Estimated by a model fitted to DFT

According to ML-predicted r2SCAN+rVV10, orthorhombic ZrGe₂(021) deposited on cubic LaRh₂(110) has a work of separation of 3.1 J m-2. According to ML-predicted r2SCAN+rVV10, orthorhombic CaSO₄(010) deposited on NaCl-type NaI(100) has a work of separation of 0.2 J m-2.